Machine-learned estimates follow: all values approximate what the named method would give, and none is a calculation or measurement. Some random noise has been added.

Here the binding energy (neutral pair from neutral constituents, positive = bound) for a vacancy of O next to As on O's site in monoclinic HfO2 (P21/c) is given by surrogate DFT-HSE06 as about 3.87 eV.
Applied to the N-Pt pair (N_{S}–Pt_{Mo}) in molybdenite (MoS2) (P6_3/mmc, No. 194), surrogate DFT-HSE06 gives the E_bind (neutral defects, energy released on pairing) as 0.4 eV.
Turning to a complex of a substitutional Cd dopant and a substitutional Ba dopant in cubic diamond (carbon), the surrogate DFT-HSE06 binding energy E_b for neutral pair from neutral constituents (positive means attraction) amounts to 1.6 eV.
The predicted complex binding energy (sum of the two neutral formation energies minus that of the neutral pair) for the Bi-on-Mo substitution immediately neighbouring O at a site normally held by Mo in monolayer molybdenum ditelluride, using surrogate DFT-HSE06, is 0.63 eV.
The entry for the (Hf_Ti–P_O) defect complex in rutile titanium dioxide records the surrogate DFT-HSE06 binding energy (positive if they attract) (between neutral defects) as -0.40 eV.
Here the binding energy (positive if they attract) (between neutral defects) for the yttrium-scandium pair (Y_In–Sc_i) in InP (indium phosphide) is given by surrogate DFT-HSE06 as 0.73 eV.
Turning to the (Mn<sub>La</sub>–Mo<sub>La</sub>) defect complex in hexagonal lanthanum(III) oxide, the surrogate DFT-HSE06 E<sub>b</sub> (energy cost of separating the pair) for neutral defects amounts to about 0.3 eV.
The surrogate DFT-HSE06 result for the pairing energy (> 0 is attractive) for neutral defects of an interstitial hydrogen atom neighboring gallium-site silver in monoclinic InGaZnO4 (#10, atomically ordered alloy) is about 2.6 eV.
The surrogate DFT-HSE06 prediction for the pairing energy (neutral pair from neutral constituents, isolated defects minus complex) of the (P_Zr–C_i) defect complex in ordered Hf0.5Zr0.5O2 (Pc, atomically ordered alloy) is 4.9 eV.
Note that the surrogate DFT-HSE06 pair binding energy (neutral defects, positive if bound) for a Si–Ru defect pair (Si_Ge–Ru_i) in rutile germanium dioxide (P42/mnm, tetragonal) is about 0.6 eV.
The surrogate DFT-HSE06 pair binding energy for neutral defects (> 0 is attractive) for Ru(i)–S(i) in θ-aluminum oxide (No. 12) is 4.1 eV.
The binding energy (neutral defects, positive = bound) that surrogate DFT-HSE06 assigns to Br on O's site next to interstitial Ni in MgO (Fm-3m) is 0.5 eV.
With the surrogate DFT-HSE06 functional, the complex binding energy (neutral pair from neutral constituents, isolated defects minus complex) for the O vacancy complexed with a Co interstitial in Si2N2O (disilicon dinitride oxide) (Cmc21) works out to about 3.0 eV.
The E$_{b}$ (neutral pair from neutral constituents, positive means attraction) that surrogate DFT-HSE06 assigns to a close boron Frenkel pair ($\mathrm{B_{i}}$–$\mathrm{V_{B}}$) in zinc-blende BAs is about 5.5 eV.
Evaluating the binding energy for neutral defects (energy released on pairing) for a substitutional F dopant complexed with a substitutional Ti dopant in cubic diamond (C) with surrogate DFT-HSE06 gives 4.8 eV.
As for B on Zr's site next to Te on O's site in monoclinic ZrO2 (P21/c), the complex binding energy for neutral pair from neutral constituents (> 0 is attractive) with surrogate DFT-HSE06 comes out at 3.10 eV.
Based on surrogate DFT-HSE06, the binding energy (neutral pair from neutral constituents, > 0 is attractive) for the Mnᵢ-Br_F associate in cubic calcium difluoride is estimated at -0.10 eV.
